# Neural-network predictions for known or invented materials

compound, space group, system, functional, energy to exchange two nearby atoms [eV]
Ca3Fe2Se7, "Cmc2_1, #36", "Ca–Fe antisite pair, charge: 0", ML-r²SCAN+U, 1.25